Output of a DFT surrogate for known or invented materials (not calculations)

According to ML-r2SCAN, Sc/Ru site exchange in Fe<sub>3</sub>Ga<sub>6</sub>Hf<sub>2</sub>Ru<sub>3</sub>Sc [P1, triclinic] (charge: 0) has a total energy change on exchanging the positions of two nearby atoms of 1.10 eV.

At the ML-r2SCAN level, O and Cu on each other's sites in CuTcO4 [I-4] (charge: 0) shows a total energy change on exchanging the positions of two nearby atoms of 3.09 eV.

At the ML-r2SCAN level, Mn/Bi site exchange in Bi<sub>6</sub>FeMn<sub>5</sub> [R-3, rhombohedral] (charge: 0) shows a total energy change on exchanging the positions of two nearby atoms of 1.87 eV.

At the ML-r2SCAN level, one vanadium and one niobium atom with their lattice sites swapped in tetragonal NbV$_{2}$Pt [P4/mmm] (charge: 0) shows a total energy change on exchanging the positions of two nearby atoms of 0.04 eV.